Estimates, from a fitted model

# ML-estimated θ_D [K]; ML-estimated shear modulus [GPa]; ML-estimated bulk modulus [GPa]; ML-estimated total thermal conductivity [W/(m K)]; ML-estimated Young's modulus [GPa]
Mn2.8Ni0.2As, 340 49.5 92 3.98 130
Rh₀.₀₁V₀.₀₄ZrO₃, 460 51 117 3.99 130
SnPt₂In₇, 200 30.6 78 23.6 80
KH₅C₆SCl₂O₄, 240 6.5 12.0 1.57 16
LaInSn₂, 200 24.1 54 16.5 65
Zr₂P, 370 77 137 12.9 200
W₅MgB₂, 410 144 290 27.2 370
Ce₃Pd₂₀Sn₆, 230 38.9 128 14.1 110
Cu₂ZnSn₀.₄Si₀.₆Se₄, 260 27.2 67 1.94 71
Ho₀.₁₅Lu₀.₈₅, 180 27.8 46.3 12.1 69
Ba₂Cu₂Ni(CO)₂, 270 29.3 61 2.48 77
BiDy3S6 [P21/m], 260 34.4 68 0.82 90
HfLaTa, 170 29.6 70 9.6 80
Ta₀.₉₈Fe₁.₀₂P, 470 142 241 9.3 360
As12POs4 [Im-3], 370 87 153 5.7 210
Cr₃Ta₂Co, 400 107 234 9.0 280
YbNbPb, 170 29.8 77 4.93 78
Sr₀.₄₂₅Ba₀.₄₂₅Ir₄As₁₂, 300 64 132 3.92 160
TaSnO₂, 290 53 133 32.6 140
CuMo₀.₁₇O₆Sr₂Te₀.₈₃, 400 54 128 2.51 140
YNiPd₄, 310 58 149 37.2 160
AsAu₂, 170 23.0 109 22.5 64
Zr8.2Hf0.8S2, 260 50 118 2.09 140
La₄Pd₇As₆, 260 39.6 98 12.1 110
hexagonal Yb₀.₁Ca₀.₉Pd₂Al₃ [P6/mmm, No. 191], 390 55 109 31.3 140
SrAs₈, 230 20.5 33.8 1.35 51
Sr2Hf2Bi2OF2, 200 35.6 71 1.25 90
Zr₁.₀₉Hf₀.₀₃Co₀.₉₈Sb₀.₉, 380 81 137 14.3 200
Na4H6As6N4O23, 330 16.6 31.2 1.52 43
Al₀.₄CuAu₁.₆, 210 34.5 153 66 100
PrSb12Rh4, 260 49.4 96 2.99 130
Lu₃Li₃Rh₄W₆O₃₀, 360 55 129 2.08 140